Approximate values from a learned model for real and hypothetical materials

1. Rh3Ru2Tb5La5 (I4/mmm): ML-DFT (r2SCAN) Drude plasma energy (maximum over directions) 2.79 eV
2. CeSCl (Pbca): ML-r2SCAN+rVV10 shifted to the HSE06 gap refractive index in the long-wavelength limit 2.16